# Surrogate-model predictions for possibly hypothetical materials

ML-r2SCAN predicts that Sr$_{3}$Hg$_{2}$ (space group P4/mbm, tetragonal) has an E$_{form}$ of -0.45 eV per atom.
ML-r2SCAN gives the PbTiO$_{3}$ (111) surface (space group Pm-3m, cubic) an IP of 5.77 eV.
ML-r2SCAN predicts that crystalline V3Ta on amorphous ZrO2 (remark: a learned potential made the glass) has an unrelaxed W$_{ad}$ of 4.06 J m-2.
ML-r2SCAN predicts that GaBi$_{2}$TeO$_{8}$ (space group P2$_{1}$, monoclinic) has a bulk elastic modulus of 118 GPa.
ML-r²SCANh predicts that KLi$_{6}$CuO$_{6}$ (space group Cc, monoclinic) has an E$_{form}$ of -1.61 eV per atom.
ML-r2SCAN gives HfCr/Al$_{2}$O$_{3}$ (remark: a learned potential made the glass) an unrelaxed W$_{ad}$ of 3.48 J m-2.
ML-G0W0 with spin-orbit coupling predicts that ordered Mg$_{0.2}$Hg$_{0.8}$Se (space group I-4, tetragonal) has an estimated energy gap of 0.42 eV.
ML-r²SCAN+rVV10 with HSE06 band edges predicts that LiCl(100) grown on Ba$_{3}$SiO$_{5}$(110) has a valence band offset (LiCl relative to Ba$_{3}$SiO$_{5}$) of -1.89 eV.